Estimated by a model fitted to DFT

ZnTe, interstitial Cu atom neighboring a Te-site vacancy (Cuᵢ–V_Te); ML-estimated HSE06 hybrid DFT (remark: shallow levels aren't counted); transition level (+3/+1) above Ev 0.45 eV
cubic Sc2O3 (space group Ia-3), Ba on Sc's site next to C on O's site; estimated HSE06 hybrid DFT (remark: shallow levels aren't counted); transition level (+3/+1) above Ev 3.14 eV
beta-Ga₂O₃ (space group C2/m), Ga-site vacancy neighboring a Mo-for-Ga substitution (VGa–MoGa); ML-predicted HSE06 hybrid DFT (remark: shallow levels aren't counted); double acceptor level (−1/−2) above Ev 2.91 eV
α-SnO, Si-for-Sn substitution neighboring an Al-for-Sn substitution (SiSn–AlSn); ML-predicted HSE06 hybrid DFT; complex binding energy (Fermi level in the middle of the gap, energy released on pairing) 0.11 eV
SiC (space group F-43m), Fe migration by the interstitial mechanism, 3C, charge +1; estimated r2SCAN meta-GGA; migration barrier 2.14 eV
wurtzite GaN (space group P63mc), Be on Ga's site next to interstitial Na; ML-HSE06 hybrid DFT; complex binding energy (neutral pair from neutral constituents, energy released on pairing) 3.64 eV
rutile SnO2 (space group P42/mnm), W on Sn's site next to interstitial N; ML-predicted HSE06 hybrid DFT; complex binding energy (neutral pair from neutral constituents, energy released on pairing) 1.68 eV
alpha-Al2O3 (space group R-3c), La on Al's site next to interstitial Be; ML-predicted HSE06 hybrid DFT (remark: shallow levels aren't counted); double acceptor level (−1/−2) below Ec 0.01 eV
GaSb, interstitial Li atom neighboring an interstitial F atom (Liᵢ–Fᵢ); ML-estimated HSE06 hybrid DFT; complex binding energy (neutral pair from neutral constituents, energy released on pairing) 1.22 eV
m-HfO₂, La-for-Hf substitution neighboring a Ba-for-Hf substitution (LaHf–BaHf); ML-HSE06 hybrid DFT (remark: shallow levels aren't counted); transition level (−1/−3) below Ec 3.83 eV
hexagonal BN, interstitial vanadium atom neighboring a Be-for-B substitution; surrogate HSE06 hybrid DFT; complex binding energy (Be_B′ + vanadiumᵢ•• -> (Be_B-vanadiumᵢ)•, energy released on pairing) 2.96 eV
hexagonal La₂O₃, C-for-La substitution neighboring a C-for-La substitution (CLa–CLa); ML-HSE06 hybrid DFT (remark: shallow levels aren't counted); transition level (−4/−6) above Ev 4.58 eV
Si, interstitial Ni atom neighboring a substitutional Pt impurity (Niᵢ–Pt_Si); surrogate HSE06 hybrid DFT; complex binding energy (Fermi level in the middle of the gap, energy released on pairing) 0.53 eV
zircon-type HfSiO₄, interstitial Na atom neighboring an Y-for-Si substitution (Naᵢ–Y_Si); estimated HSE06 hybrid DFT; complex binding energy (Fermi level in the middle of the gap, energy released on pairing) 0.7 eV
monoclinic ZrO2 (space group P21/c), As on O's site next to W on Zr's site; ML-HSE06 hybrid DFT (remark: shallow levels aren't counted); double acceptor level (−1/−2) above Ev 4.86 eV
c-In₂O₃, In-site vacancy neighboring a C-for-O substitution (VIn–CO); surrogate HSE06 hybrid DFT; complex binding energy (neutral pair from neutral constituents, energy released on pairing) 6.47 eV
Si2N2O (space group Cmc21), F on N's site next to interstitial Mn; ML-estimated HSE06 hybrid DFT; complex binding energy (F_N•• + Mnᵢ• -> (F_N-Mnᵢ)•••, energy released on pairing) -1.27 eV
C54 TiSi₂, O diffusing interstitially; ML-r2SCAN meta-GGA; migration barrier 1.05 eV
wurtzite BeO, interstitial Li atom neighboring an interstitial Cu atom (Liᵢ–Cuᵢ); ML-predicted HSE06 hybrid DFT (remark: shallow levels aren't counted); triple donor level (+3/+2) below Ec 7.36 eV
diamond-cubic Ge (space group Fd-3m), C on Ge's site next to interstitial vanadium (V, which isn't a vacancy); surrogate HSE06 hybrid DFT; complex binding energy (Fermi level in the middle of the gap, energy released on pairing) 0.26 eV
zinc-blende SiGe (space group F-43m), interstitial N atom neighboring a Sb-for-Si substitution (Nᵢ–Sb_Si), an ordered alloy; ML-HSE06 hybrid DFT (remark: shallow levels aren't counted); donor level (+1/0) above Ev 0.15 eV
MgO (space group Fm-3m), Li on Mg's site next to interstitial Mn; ML-estimated HSE06 hybrid DFT (remark: shallow levels aren't counted); acceptor level (0/−1) above Ev 5.17 eV
low quartz (SiO₂), interstitial Be atom neighboring a Mg-for-Si substitution (Beᵢ–Mg_Si); surrogate HSE06 hybrid DFT (remark: shallow levels aren't counted); double donor level (+2/+1) above Ev 0.41 eV
zinc-blende ZnS, As diffusing interstitially, charge state +1; ML-predicted HSE06 hybrid DFT; migration barrier 0.88 eV
HfZrO₄ (space group Pc), zirconium divacancy (VZr–VZr), an ordered alloy; surrogate HSE06 hybrid DFT; complex binding energy (V_Zr′′ + V_Zr′ -> (V_Zr-V_Zr)′′′, energy released on pairing) 1.25 eV
2H-MoS2 (space group P63/mmc), Ti on Mo's site next to W on Mo's site; estimated HSE06 hybrid DFT; complex binding energy (neutral pair from neutral constituents, energy released on pairing) -0.13 eV
rhombohedral LaAlO₃, interstitial H atom neighboring a Zr-for-La substitution (Hᵢ–Zr_La); ML-estimated HSE06 hybrid DFT; complex binding energy (Zr_La× + Hᵢ′ -> (Zr_La-Hᵢ)′, energy released on pairing) 0.4 eV
zinc-blende GaAs (space group F-43m), S on As's site next to Ti on Ga's site; ML-predicted HSE06 hybrid DFT; complex binding energy (S_As• + Ti_Ga• -> (S_As-Ti_Ga)••, energy released on pairing) -0.37 eV
rutile GeO2 (space group P42/mnm), Sb on Ge's site next to Sr on Ge's site; ML-HSE06 hybrid DFT; complex binding energy (Sb_Ge• + Sr_Ge′ -> (Sb_Ge-Sr_Ge)×, energy released on pairing) 0.55 eV
β-Si₃N₄ (space group P6₃/m), Ta-for-Si substitution neighboring a Mn-for-Si substitution (TaSi–MnSi); estimated HSE06 hybrid DFT; complex binding energy (Fermi level at the conduction band minimum, energy released on pairing) -0.65 eV
AlAs, migration of the F_As–V_As pair, charge state +3; ML-estimated HSE06 hybrid DFT; migration barrier 2.43 eV
zinc-blende CdTe (space group F-43m), Mg on Cd's site next to a vacancy of Te; surrogate HSE06 hybrid DFT (remark: shallow levels aren't counted); transition level (+2/0) above Ev 1.09 eV